| crystal | symmetry | method | plasma frequency ω$_{p}$ [eV] |
|---|---|---|---|
| SrRhPb | Pnma | ML-DFT-r2SCAN | 3.32 |
| Y$_{3}$Cu$_{8}$In | R3m | ML-DFT-r2SCAN | 2.51 |
| Li$_{4}$ZnGa$_{2}$ | R3m | ML-DFT-r2SCAN | 5.91 |
| La2CuZn2 | C2/m | ML-DFT-r2SCAN | 2.73 |
| Ta$_{5}$Mo$_{2}$ | C2/m | ML-DFT-r2SCAN | 6.06 |
| CoCrC$_{2}$ | R3m | ML-DFT-r2SCAN | 3.56 |
| Ta$_{2}$RhCo$_{9}$ | P4/mmm | ML-DFT-r2SCAN | 3.47 |
| Sr$_{3}$Mn$_{2}$In$_{3}$ | Cmcm | ML-DFT-r2SCAN | 2.17 |
| Ag$_{9}$Te$_{2}$Pd$_{8}$Pt | P4$_{2}$/mmc | ML-DFT-r2SCAN | 3.93 |
| La$_{3}$Mg$_{7}$Ge$_{4}$ | C2/m | ML-DFT-r2SCAN | 2.00 |
| ScIn$_{5}$Al$_{7}$ | Imm2 | ML-DFT-r2SCAN | 5.59 |
| Sr2Mg2Al | C2/m | ML-DFT-r2SCAN | 2.74 |